Predictions of a model fitted to DFT for known or invented materials.

Calculations on Se0.74Ge0.13Si0.07As0.06 glass with ML-r2SCAN+D3 (remark: a learned potential made the glass) yield a formation energy per atom of -0.1 eV/atom.

With ML-r2SCAN with HSE06's shift, we obtain for lanthanum yttrium oxynitride glass (La0.75Y0.25ON0.333) (remark: a learned potential made the glass; this method failed a lab check) an estimated Tauc gap energy E_T of 3.0 eV.

With ML-r2SCAN+rVV10 with HSE06 band edges, we obtain for Pnma SnS(100) on Fm-3m Rb2PtCl6(111) a ΔE_v (SnS relative to Rb2PtCl6) of 2.3 eV.

With ML-r2SCAN with HSE06 band edges, we obtain for Tm/ZnO(0001) (remark: this method failed a lab check; 4f levels left out) a Schottky barrier height for electrons of 0.1 eV.

With ML-r2SCAN+rVV10, we obtain for tetragonal ZnSnP2(110)/orthorhombic CaSO4(100) (remark: this method failed a lab check) an ideal work of separation of 0.4 J/m2.

With ML-r2SCAN+rVV10, we obtain for Ca12SbTe10I (space group P-4m2, no. 115) an estimated band gap of 1.6 eV.

Calculations on ordered Ba0.5Ca0.5Sn (space group Cmcm, no. 63) with an ML model of the bands' velocities (r2SCAN, with PBEsol's spin-orbit correction) yield a plasma energy ħω_p (r2SCAN) of 1.9 eV.

With ML-HSE06, we obtain for V on Pb's site in Pb3GeO5 (space group P21) (remark: further charges may be stable) a (0/+) donor level above the valence band of 2.4 eV.

Calculations on Ta3Al6Co2BS16 (space group R-3, no. 148) with ML-r2SCAN yield an estimated band gap of 0.1 eV.

Calculations on the (10-10) surface of Au2Mo3B (space group P63/mmc) with ML-r2SCAN+rVV10 yield an electron work function of 4.9 eV.

Calculations on Bi2AlSe5 (space group P4/mmm, no. 123) with ML-r2SCAN+rVV10 yield an estimated band gap of 0.0 eV.

With ML-HSE06, we obtain for Al on the Si site in RuSi (space group P2_13, no. 198) (remark: further charges may be stable) a (−/0) acceptor level above the valence band of 0.0 eV.